Surrogate-model predictions

According to ML-hybrid DFT (HSE06), a vacancy–Cu defect pair (V_O–Cu_i) in beta-Ga2O3 has an association energy (V_O^0 + Cu_i^1+ -> (V_O-Cu_i)^1+, positive = bound) of 0.96 eV. At the surrogate hybrid DFT (HSE06) level, a La–O defect pair (La_Zr–O_i) in ordered Hf0.5Zr0.5O2 in Pc (modeled as an ordered alloy) shows an association energy (La_Zr^1- + O_i^2- -> (La_Zr-O_i)^3-, positive = bound) of 0.35 eV. According to ML-predicted hybrid DFT (HSE06), As on Si's site next to P on Si's site in HfSiO4 in I41/amd has an association energy (As_Si^1+ + P_Si^1+ -> (As_Si-P_Si)^2+, positive = bound) of -0.38 eV. At the ML-estimated hybrid DFT (HSE06) level, a Cd–S defect pair (Cd_Al–S_N) in wurtzite AlN shows an association energy (Cd_Al^0 + S_N^1+ -> (Cd_Al-S_N)^1+, positive = bound) of 0.26 eV. According to ML-hybrid DFT (HSE06), a Se–vacancy defect pair (Se_As–V_As) in zinc-blende BAs has an association energy (neutral defects, positive = bound) of 1.71 eV. According to surrogate hybrid DFT (HSE06), a B–C defect pair (B_Ga–C_Ga) in zinc-blende GaAs in F-43m has an association energy (neutral defects, positive = bound) of 0 eV. According to ML-estimated hybrid DFT (HSE06), a Na–O defect pair (Na_i–O_i) in quartz (SiO2) in P3_221 has an association energy (Fermi level at the conduction band minimum, positive = bound) of 0.89 eV. According to ML-hybrid DFT (HSE06), a Hf–Cr defect pair (Hf_Sn–Cr_i) in tetragonal SnO has an association energy (Fermi level at the valence band maximum, positive = bound) of 0.18 eV. According to ML-hybrid DFT (HSE06), a Ca–Na defect pair (Ca_Zr–Na_Si) in zircon-type ZrSiO4 has an association energy (Ca_Zr^0 + Na_Si^1+ -> (Ca_Zr-Na_Si)^1+, positive = bound) of 1.62 eV. At the ML-hybrid DFT (HSE06) level, a B–Mg defect pair (B_Si–Mg_Si) in zinc-blende Si0.5Ge0.5 (modeled as an ordered alloy) shows an association energy (B_Si^1- + Mg_Si^0 -> (B_Si-Mg_Si)^1-, positive = bound) of 0.19 eV. At the surrogate hybrid DFT (HSE06) level, a Ga–Zr defect pair (Ga_Y–Zr_Y) in cubic Y2O3 in Ia-3 shows an association energy (neutral defects, positive = bound) of 0.48 eV. At the ML-estimated hybrid DFT (HSE06) level, Cl on C's site next to a vacancy of C in 3C-SiC in F-43m shows an association energy (Cl_C^3+ + V_C^2+ -> (Cl_C-V_C)^5+, positive = bound) of -1.91 eV. According to ML-estimated hybrid DFT (HSE06), a Cu–K defect pair (Cu_i–K_i) in bixbyite In2O3 has an association energy (neutral defects, positive = bound) of -0.14 eV. At the ML-estimated hybrid DFT (HSE06) level, substitutional vanadium adjacent to an interstitial vanadium atom in diamond-cubic Ge in Fd-3m shows an association energy (neutral defects, positive = bound) of 1.89 eV. According to surrogate hybrid DFT (HSE06), a Cu–Sc defect pair (Cu_Ti–Sc_Ti) in rutile TiO2 has an association energy (Cu_Ti^0 + Sc_Ti^1- -> (Cu_Ti-Sc_Ti)^1-, positive = bound) of 0.27 eV. According to ML-estimated hybrid DFT (HSE06), a Sn–K defect pair (Sn_Hf–K_i) in o-HfO2 in Pca2_1 has an association energy (Sn_Hf^2- + K_i^1+ -> (Sn_Hf-K_i)^1-, positive = bound) of 0.79 eV. At the surrogate hybrid DFT (HSE06) level, a Ca–Si defect pair (Ca_Cu–Si_Cu) in cuprite (Cu2O) shows an association energy (Ca_Cu^1+ + Si_Cu^1- -> (Ca_Cu-Si_Cu)^0, positive = bound) of 1.03 eV. According to ML-predicted hybrid DFT (HSE06), C on O's site next to Li on Al's site in α-Al2O3 in R-3c has an association energy (Fermi level at the valence band maximum, positive = bound) of 2.77 eV. According to ML-predicted hybrid DFT (HSE06), a Ca–Te defect pair (Ca_Ga–Te_O) in indium gallium zinc oxide (InGaZnO4) in P2/m (modeled as an ordered alloy) has an association energy (Ca_Ga^1- + Te_O^4+ -> (Ca_Ga-Te_O)^3+, positive = bound) of 2.39 eV. At the ML-hybrid DFT (HSE06) level, Ag on Si's site next to S on Si's site in diamond cubic Si in Fd-3m shows an association energy (neutral defects, positive = bound) of 2.43 eV. At the ML-estimated hybrid DFT (HSE06) level, Li on In's site next to a vacancy of P in zinc-blende InP in F-43m shows an association energy (Li_In^2- + V_P^1+ -> (Li_In-V_P)^1-, positive = bound) of 1.27 eV. At the ML-estimated hybrid DFT (HSE06) level, Ge on Zn's site next to interstitial F in zinc-blende ZnSe in F-43m shows an association energy (neutral defects, positive = bound) of 1.61 eV. According to estimated hybrid DFT (HSE06), a Se–H defect pair (Se_C–H_i) in diamond (C) has an association energy (neutral defects, positive = bound) of 1.9 eV. At the estimated hybrid DFT (HSE06) level, a Ti–O defect pair (Ti_Mo–O_i) in molybdenite (MoS2) in P6_3/mmc shows an association energy (neutral defects, positive = bound) of 0.45 eV. According to surrogate hybrid DFT (HSE06), a P–Zn defect pair (P_Sn–Zn_Sn) in tetragonal rutile SnO2 has an association energy (P_Sn^1+ + Zn_Sn^1+ -> (P_Sn-Zn_Sn)^2+, positive = bound) of 0.5 eV. According to ML-hybrid DFT (HSE06), a Se–Si defect pair (Se_O–Si_La) in A-type La2O3 has an association energy (Se_O^2+ + Si_La^1+ -> (Se_O-Si_La)^3+, positive = bound) of 1 eV. According to ML-estimated hybrid DFT (HSE06), a Mo–H defect pair (Mo_Cd–H_i) in zinc-blende CdTe in F-43m has an association energy (Mo_Cd^0 + H_i^1- -> (Mo_Cd-H_i)^1-, positive = bound) of 0.39 eV. At the ML-hybrid DFT (HSE06) level, Be on Zn's site next to interstitial Ni in wurtzite ZnO in P63mc shows an association energy (Be_Zn^0 + Ni_i^0 -> (Be_Zn-Ni_i)^0, positive = bound) of 0.41 eV. According to surrogate hybrid DFT (HSE06), an Ag–In defect pair (Ag_Ga–In_Ga) in α-GaN has an association energy (Fermi level at the conduction band minimum, positive = bound) of -0.03 eV.